Sr2Zr4FeSi2Ge in Cmmm, No. 65; ML-r²SCAN; modulus of rigidity (G) 40.0 GPa
Ni3AlC in Pm-3m, No. 221; ML-r²SCAN; incompressibility 225 GPa
Y5Co2Ga in I4/mcm, No. 140; ML-r²SCAN; ρ(300 K) 149 uOhm cm
GeP2 in Pbam, C on P's site; ML-r2SCAN+rVV10 with HSE06 band edges (remark: further charges may be stable); acceptor ionization energy (1−/0) 0.68 eV
AgAlTeSe in Cc; ML-r2SCAN+rVV10 (remark: without LO-TO splitting); top zone-centre optical mode 353 cm^-1
Pd3Pb3Sc4 in I4/m, No. 87, (1 0 7) face; ML-r2SCAN+rVV10; E_vac − E_F 4.00 eV
Pt in Fm-3m, dilute Al solute; ML-r²SCAN; solution energy relative to the elemental solute -2.96 eV
Ni3(CoO3)2 in Pnnm, No. 58; ML-r2SCAN+U; incompressibility 200 GPa
Be2Si2AsP3 in C2, interstitial H, in the growth that favours it most; ML-r2SCAN with HSE06 band edges (remark: further charges may be stable); E_form (E_F at midgap) 1.87 eV
Nb3Ga contact to SiGe(001); ML-r2SCAN with HSE06 band edges (remark: this method failed a lab check); Φ_Bn 0.51 eV
Na3Y3US8 in R-3m, No. 166; ML-r²SCAN; direction-averaged phonon thermal conductivity of the isotopically pure crystal at 300 K from the Boltzmann transport equation with r2SCAN 2.51 W/m·K
amorphous zirconium magnesium oxide (Mg/(Zr+Mg) = 0.12); ML-r2SCAN+rVV10 (remark: a learned potential made the glass); elastic modulus (E) 139 GPa
CdBaS2 in Cm; ML-r²SCAN (remark: without LO-TO splitting); top zone-centre optical mode 304 cm^-1
Na11LiAl4F24 in R-3m, No. 166; ML-HSE06; predicted band gap 9.07 eV
single-layer GeSe in contact with TiC(100); ML-r2SCAN+rVV10 with HSE06 band edges (remark: this method failed a lab check); Φ_Bn 1.25 eV
CaCrAs2O7 in P2_1/c, No. 14, (1 0 0) face, from the bulk band edges; ML-HSE06; IP 5.39 eV
Zr4PC3 in P6_3/mmc, No. 194; ML-r²SCAN; predicted band gap 0.00 eV
HZO in P-1, No. 2, nitrogen substitutional on oxygen; ML-r2SCAN with HSE06 band edges (remark: further charges may be stable); (0/1+) defect level above the top of the valence band 1.76 eV
junction between BaSn0.5Ti0.5O3 and Ba0.5Sr0.5Sn0.25Ti0.75O3, (001) orientation, at the in-plane lattice constant of KTaO3; an ML model of a dielectric-dependent hybrid + SOC (remark: this method failed a lab check); E_v(BaSn0.5Ti0.5O3) - E_v(Ba0.5Sr0.5Sn0.25Ti0.75O3) -0.26 eV
amorphous Ge–Te–Se (35 at.% Ge, 57 at.% Te and 8 at.% Se); ML-r2SCAN+rVV10 (remark: a learned potential made the glass); mass per unit volume 5.29 g cm⁻³
amorphous Ga–Te–Se (19 at.% Ga, 41 at.% Te and 40 at.% Se); ML-r2SCAN+rVV10 (remark: a learned potential made the glass); elastic modulus (E) 21.8 GPa
V3MnPd12 in P4/mmm, No. 123; ML-r²SCAN; heat of formation -0.30 eV atom⁻¹
CaFe2OTe3 in Imm2, No. 44; ML-r2SCAN+rVV10; predicted band gap 0.16 eV
MnZn3In3GaS8 in P2, No. 3; ML-r²SCAN (remark: without LO-TO splitting); top zone-centre optical mode 334 cm^-1